Estimated by a model fitted to DFT

Formula; System; Theory; Remark; Result
monoclinic HfO2; nearest-neighbor pair of N replacing an O atom and As in place of one Hf atom; ML-estimated HSE06; shallow levels aren't counted; thermodynamic +4/0 level above the valence band 1.57 eV
α-Al2O3; Fe replacing an Al atom paired with Sr at an Al site; estimated HSE06; shallow levels aren't counted; location of ε(0/-1) above the valence band edge 1.75 eV